# Values estimated by a neural network for possibly hypothetical materials

compound	space group	system	functional	E_f [eV]
AgInSnTe4	I-4	neutral Te vacancy, Te-rich	ML-r2SCAN+rVV10	1.51
Au2GeO3	No. 36	neutral Au monovacancy (VAu), in the gold-rich limit	ML-r2SCAN+rVV10	0.38